Machine-learning estimates, not calculations

With ML-DFT-HSE06, we obtain for an Y_Mg-Be_Mg pair in MgO (magnesium oxide) a binding energy (positive if they attract) (Be_Mg(0) + Y_Mg(+1) → Be_Mg–Y_Mg(+1)) of 0.32 eV.
With surrogate DFT-HSE06, we obtain for an Y_Al-S_O pair in corundum (Al₂O₃) a binding energy (positive if they attract) (S_O(+4) + Y_Al(0) → S_O–Y_Al(+4)) of 1.23 eV.
Calculations on a Gaᵢ-Sc_Ga pair in monoclinic Ga₂O₃ with ML-predicted DFT-HSE06 yield a binding energy (positive if they attract) (Sc_Ga(0) + Ga_i(+3) → Sc_Ga–Ga_i(+3)) of 0.37 eV.
Calculations on a Siᵢ-C_Si pair in Si with estimated DFT-HSE06 yield a binding energy (positive if they attract) (Fermi level at mid-gap) of 1.22 eV.
Calculations on a Cuᵢ-P_Se pair in 2H-WSe₂ with surrogate DFT-HSE06 yield a binding energy (positive if they attract) (P_Se(-1) + Cu_i(+1) → P_Se–Cu_i(0)) of 0.74 eV.
With surrogate DFT-HSE06, we obtain for a Clᵢ-F_O pair in bromellite (BeO) a binding energy (positive if they attract) (Fermi level at mid-gap) of 1.1 eV.
Calculations on a N_Al-As_N pair in AlN (aluminum nitride) with estimated DFT-HSE06 yield a binding energy (positive if they attract) (Fermi level at the valence band's top) of 0.97 eV.
With ML-predicted DFT-HSE06, we obtain for a Re_Si-Ge_Si pair in β-Si₃N₄ a binding energy (positive if they attract) (Fermi level at the conduction band's bottom) of -1.22 eV.
Calculations on La on Hf's site next to interstitial Mn in monoclinic HfO2 (P21/c) with estimated DFT-HSE06 yield a binding energy (positive if they attract) (La_Hf(-1) + Mn_i(+3) → La_Hf–Mn_i(+2)) of 1.07 eV.
Calculations on Cd on La's site next to Zr on La's site in hexagonal La2O3 (P-3m1) with ML-predicted DFT-HSE06 yield a binding energy (positive if they attract) (Cd_La(-1) + Zr_La(+1) → Cd_La–Zr_La(0)) of 0.42 eV.
Calculations on a Hᵢ-F_S pair in zinc-blende ZnS (F4̄3m, cubic) with ML-estimated DFT-HSE06 yield a binding energy (positive if they attract) (Fermi level at mid-gap) of 0.77 eV.
With estimated DFT-HSE06, we obtain for a Ti_Si-Cu_Si pair in 4H-SiC a binding energy (positive if they attract) (between neutral defects) of 0.07 eV.
Calculations on a P_Mo-N_S pair in molybdenite (MoS₂) (P6₃/mmc, hexagonal) with ML-DFT-HSE06 yield a binding energy (positive if they attract) (between neutral defects) of 0.43 eV.
With ML-estimated DFT-HSE06, we obtain for a Mnᵢ-V_Ga pair in GaAs (gallium arsenide) a binding energy (positive if they attract) (between neutral defects) of 2.8 eV.
Calculations on a Cl_O-Ag_In pair in bixbyite In₂O₃ (Ia3̄, cubic) with surrogate DFT-HSE06 yield a binding energy (positive if they attract) (Ag_In(0) + Cl_O(+1) → Ag_In–Cl_O(+1)) of 0.61 eV.
With ML-DFT-HSE06, we obtain for a Sn_Y-C_O pair in bixbyite Y₂O₃ a binding energy (positive if they attract) (C_O(0) + Sn_Y(+1) → C_O–Sn_Y(+1)) of 1.75 eV.